Estimates, from a fitted model

# ML-estimated bandgap [eV]; ML-estimated formation energy [eV per atom]; ML-estimated θ_D [kelvin]; ML-estimated thermal conductivity [W/(m K)]; ML-estimated melting point [K]
CsMnS12P4 | 2.56 -0.57 190 1.48 800
LiCaBi | 0.65 -0.89 230 2.63 1300
LiAg₃TiSe₄ | 1.71 -0.69 170 0.63 1100
Al₃In₄PO₉ | 2.88 -2.39 470 5.4 1900
CeRbSe₄ | 1.56 -1.40 180 0.97 1200
OClK | 3.72 -1.22 200 1.20 500
Rb₂As₂PdSe₆ | 1.36 -0.58 150 0.88 750
La₀.₇Tb₀.₃V₂BiO₈ | 2.65 -2.56 330 1.66 1500
Cs₃Eu₃Ag₂As₃Se₁₃ | 1.10 -1.03 150 0.54 980
Cs₂Hg₃(GeS₄)₂ | 2.80 -0.67 150 0.487 920
H₆Eu₆SI₂ | 1.68 -1.22 220 1.86 1200
ZnO₀.₇S₀.₃ [P6₃mc] | 2.90 -1.56 390 11.1 1900
LiIn₂CuSe₃.₈O₀.₂ | 1.37 -0.76 220 2.22 1200
Li3Ta2Cr3Sn6O23 | 2.82 -2.30 510 2.79 1800
Ge₀.₉₃Si₀.₀₇O₂ | 5.04 -2.03 420 10.0 1300
Pb(BiO₃)₂ | 1.74 -1.04 260 2.46 1200
RbYb₇Se₁₁ | 1.37 -1.91 190 1.07 1700
DySeClO₃ | 4.84 -2.28 250 2.22 1200
Cs₂Se₄Pt₃ | 1.65 -0.75 110 1.27 1200
RbGdZnTe3 | 2.04 -1.24 150 0.87 1300
TlAgP₂Se₆ | 1.82 -0.23 160 0.70 780
CsV₂SiTe₁₀ | 0.51 -0.37 140 0.54 870
Sr₆Ge₃PdS₁₄ | 2.14 -1.50 280 1.11 1400
Sn₂Ge₂P₂.₆₅ | 0.62 -0.09 280 13.3 750
K₃Y₃Si₀.₀₄Sn₆.₉₆Se₂₀ | 1.62 -0.97 170 0.75 1000
HfTaN₃ | 1.70 -1.47 470 6.9 2500
Mg0.07Ni0.93O | 3.85 -1.36 610 16.1 2100
NaZnVO4 | 3.05 -2.24 400 2.34 1100
La₁.₄₃Ti₀.₅₇O₂.₂₈N₀.₆₆ | 2.17 -3.19 410 2.35 2100
K₃Nb₉(GeO₈)₄ | 3.56 -2.58 420 2.25 1500
Ba₃SiBr₂S₄ | 3.74 -2.07 200 0.77 1400
Zn0.81Cd0.19WO4 | 3.73 -2.09 340 2.55 1400